Estimated by a model fitted to DFT

According to estimated r2SCAN+rVV10, P4/nmm LaCuOS(102) on R-3m NaLuS2(10-14) has a work of separation W_sep of 1.09 J/m^2.

At the estimated r2SCAN+rVV10 level, Cmcm TiSi2(010) on Fm-3m VH2(111) shows a work of separation W_sep of 2.81 J/m^2.

At the estimated r2SCAN+rVV10 level, Pm-3m ThRh3(110) on I4/mmm MoSi2(110) shows a work of separation W_sep of 4.74 J/m^2.

According to estimated r2SCAN+rVV10, Cr₂AlC(101̄0) on an AgAlO₂(101̄0) substrate (remark: this method failed a lab check: work of separation) has a work of separation W_sep of 1.37 J/m^2.